These calculated values have been blurred a little, so none is exact.

Modelling perovskite lanthanum lutetium oxide (001) with a zinc-blende zinc telluride (110) overlayer with approximate r2SCAN+rVV10 with HSE06 band edges, one finds that the barrier height for electrons going from LaLuO3 to ZnTe is about -2.87 eV.
If approximate r²SCAN is used for ruthenium containing dissolved oxygen at 400 kelvin, the resulting segregation free energy at grain boundaries (ΔF_seg) is about -1.28 eV.
If you need the relative energy (Al site in bulk-like In0.5Al0.5As vs. main interface site) for substitutional Fe on the Al or In site at the In0.5Al0.5As/InP(001) heterointerface (2D concentration of 1.43×10¹⁴ atoms per cm²), approximate r²SCAN gives about 0.13 eV.
In approximate r²SCAN, the Arrhenius activation energy for diffusion associated with migration of the Re_{Co}–V_{Co} pair in Co (P63/mmc, hcp) is 2.6 eV.
